Estimated by a model fitted to DFT

film of TiGe₂ (111) [Fddd] on GeO₂ (100) [P4₂/mnm] by ML-predicted r2SCAN+rVV10 (remark: this method failed a lab check: work of separation) → interfacial work of separation 0.5 J/m^2